All values below are estimates from a machine-learned model of what the named method would give, not calculations or measurements. Some random noise has been added.

Result for nitrogen substituting for Ge at the Ni₂Ga₃/Ge(001) interface (remark: an idealized interface), estimated r²SCAN level, minimum segregation energy (interface minus semiconductor interior, at the most favourable site): -1.65 eV.
The estimated r²SCAN segregation energy for antimony on the Si sublattice at the interface between a-Y₂O₃ and Si(001) (remark: an idealized interface; a learned potential made the glass) is about -0.3 eV.
Density functional theory with estimated r²SCAN puts the segregation energy per atom (most stable interface position minus a position inside the semiconductor) for the oxygen interstitial located at the Si(110)/NiP₃ boundary (remark: an idealized interface) at -0.1 eV.
For the aluminum-on-Si substitution at the junction of a-B₀.₉Hf₀.₁O₁.₅₅ and Si(001) (remark: an idealized interface; a learned potential made the glass), we find the estimated r²SCAN segregation energy per dopant atom to be -0.9 eV.
Estimated best-site segregation energy (interface minus semiconductor interior) for interstitial iron where Re (hcp) meets SiGe(110) (remark: an idealized interface) (estimated r²SCAN): about -1.9 eV.
